# Neural-network predictions for possibly hypothetical materials (not calculations)

monoclinic Pt2NaAg3O6 (space group C2, No. 5) by ML-r2SCAN → energy separation between the two highest valence bands 0.165 eV
monoclinic ZrLaO3Br (space group C2/m, No. 12) by ML-r2SCAN → energy separation between the two highest valence bands 0.006 eV
monoclinic Li3Cs2Br5 (space group C2/m, No. 12) by ML-r2SCAN+rVV10 → energy separation between the two highest valence bands 0.034 eV
C5H4OS3 (space group P21/c) by ML-r2SCAN+rVV10 → energy separation between the two highest valence bands 0.000 eV
MgPtTeO6 (space group P42nm) by ML-r2SCAN → energy separation between the two highest valence bands 0.008 eV
triclinic HgMg2CaSb2IBr (space group P-1, No. 2) by ML-r2SCAN+rVV10 → energy separation between the two highest valence bands 0.105 eV
monoclinic SnCuBiO2S (space group C2/c, No. 15) by ML-r2SCAN → energy separation between the two highest valence bands 0.143 eV
SrCa2La6O12 (space group Fd-3m) by ML-r2SCAN → energy separation between the two highest valence bands 0.000 eV